monoclinic TaPd$_{12}$Al$_{3}$ (Cm, no. 8) was studied in ML-r²SCAN, where its plasma frequency equals 3.14 eV.

Within ML-r²SCAN, Ti3Zn3Re6Ge5 (Pmc21) is found to have a plasma frequency of 1.42 eV.

Within ML-r²SCAN+rVV10, rhombohedral NiPtBa$_{2}$ (R3m, no. 160) is found to have a plasma frequency of 2.13 eV.

Within ML-r²SCAN, rhombohedral Ge$_{3}$O (R$\bar{3}$c, no. 167) is found to have a plasma frequency of 1.24 eV.

LaCaMg2Cu8 (P6mm) was studied in ML-r²SCAN, where its plasma frequency equals 3.87 eV.

Hf2Al4Cu5Pt2Au4 (Cmcm) was studied in ML-r²SCAN, where its plasma frequency equals 3.69 eV.

Within ML-r²SCAN, trigonal ZrAu$_{6}$Al$_{2}$ (P$\bar{3}$m1, no. 164) is found to have a plasma frequency of 4.80 eV.

Within ML-r²SCAN, orthorhombic La$_{5}$Ga$_{2}$Co$_{2}$NiIr$_{3}$ (Pmm2, no. 25) is found to have a plasma energy in r2SCAN of 2.11 eV.

Within ML-r²SCAN, AlRh2Ru2 (I4/mmm) is found to have a plasma frequency of 5.27 eV.

orthorhombic Y$_{3}$MgRhIr$_{2}$Sn$_{2}$ (Amm2, no. 38) was studied in ML-r²SCAN, where its plasma frequency equals 3.18 eV.

Within ML-r²SCAN+rVV10, triclinic Ti$_{3}$Mn$_{4}$Al$_{3}$Te$_{6}$Se$_{11}$ (P1, no. 1) is found to have a plasma frequency of 0.86 eV.

rhombohedral Ba$_{2}$Mg$_{16}$Al (R3m, no. 160) was studied in ML-r²SCAN, where its plasma frequency equals 2.91 eV.

Sr2PtAuIn4 (Amm2) was studied in ML-r²SCAN, where its plasma frequency equals 4.22 eV.

tetragonal La$_{8}$PtAu$_{5}$ (I$\bar{4}$, no. 82) was studied in ML-r²SCAN, where its plasma frequency equals 1.77 eV.

tetragonal Ba$_{6}$NiPtAu$_{2}$ (P4/mmm, no. 123) was studied in ML-r²SCAN, where its plasma frequency equals 2.56 eV.

LaYAl3 (Cmcm) was studied in ML-r²SCAN, where its plasma frequency equals 2.70 eV.

NiPd6B (R-3) was studied in ML-r²SCAN, where its plasma frequency equals 3.92 eV.

Within ML-r²SCAN, tetragonal Mn$_{12}$C$_{4}$N$_{3}$ (P4/m, no. 83) is found to have a plasma frequency of 2.06 eV.

Within ML-r²SCAN, hexagonal Y$_{5}$Zn$_{2}$Ga$_{4}$Pt$_{17}$ (P$\bar{6}$c2, no. 188) is found to have a plasma frequency of 2.78 eV.

Within ML-r²SCAN, EuPb3 (Pm-3m) is found to have a plasma frequency of 4.14 eV.

hexagonal ScHf$_{3}$Zr$_{3}$ (P6$_{3}$/m, no. 176) was studied in ML-r²SCAN, where its plasma frequency equals 2.72 eV.

trigonal Ti$_{6}$Mo$_{2}$Ru (P31m, no. 157) was studied in ML-r²SCAN, where its plasma frequency equals 2.87 eV.

hexagonal Zr$_{3}$Rh$_{2}$GaZn$_{3}$ (P$\bar{6}$2m, no. 189) was studied in ML-r²SCAN, where its plasma frequency equals 3.34 eV.

orthorhombic Ca$_{2}$Au$_{2}$ZnAl (Ibam, no. 72) was studied in ML-r²SCAN, where its plasma frequency equals 4.43 eV.